Properties predicted by machine learning (not simulated directly):

| compound | space group | method | bulk modulus [GPa] |
|---|---|---|---|
| Sr6Hf4GaGe3Pd19 | Pmmn | ML-r²SCAN | 92 |
| Zr4NiZn | P4/mcc, tetragonal | ML-GGA-PBEsol | 116 |
| La5Se5S | C2/m, monoclinic | ML-r2SCAN+rVV10 | 64 |
| AlSnTaO6 | P2, monoclinic | ML-r2SCAN+rVV10 | 223 |
| Sr2YGa2Cu4NiS2 | P31m, trigonal | ML-r²SCAN | 71 |
| Cs2Li4O3 | I4/mmm | ML-r²SCAN | 34.7 |
| Li3Ru2Ga | Fddd, orthorhombic | ML-r²SCAN | 89 |
| Ca2Cu3ZnP4 | P-4m2, tetragonal | ML-r²SCAN | 93 |